Estimated by a model fitted to DFT

Task: estimate the estimated r2SCAN+rVV10 result for the CoAl(111)/CaMg2N2(0001) interface (remark: this method failed a lab check: work of separation).
Answer: work of separation 1.9 J/m2